Learned estimates of DFT results for possibly hypothetical materials (not first-principles results)

## amorphous Si78In14Ga8 oxide
ML-r²SCAN+rVV10 results
remark: a learned potential made the glass
formation energy: -2.71 eV/atom

## amorphous Nb₁₀B₂₆N₆₄ (at.%)
ML-r²SCAN results
remark: a learned potential made the glass
formation energy: -0.94 eV/atom

## amorphous Al₁₄Ge₂₀S₆₆ (at.%)
ML-r²SCAN+rVV10 results
remark: a learned potential made the glass
formation energy: -0.54 eV/atom

## amorphous Ti₀.₅₂La₀.₃₄Zr₀.₁₄O₁.₇N₀.₀₉
ML-r²SCAN+rVV10 results
remark: a learned potential made the glass
formation energy: -3.48 eV/atom

## amorphous Zr₈₃Hf₁₇ (at.%)
ML-r²SCAN results
remark: a learned potential made the glass
formation energy: 0.13 eV/atom

## amorphous Nb₂O₅–La₂O₃ (69 mol% Nb₂O₅, 31 mol% La₂O₃)
ML-r²SCAN+rVV10 results
remark: a learned potential made the glass
formation energy: -3.17 eV/atom

## amorphous Zn39Ga38W14In9 oxide
ML-r²SCAN+rVV10 results
remark: a learned potential made the glass
formation energy: -1.89 eV/atom

## amorphous Bi74Cu14Ta12 oxide
ML-r²SCAN+rVV10 results
remark: a learned potential made the glass
formation energy: -1.57 eV/atom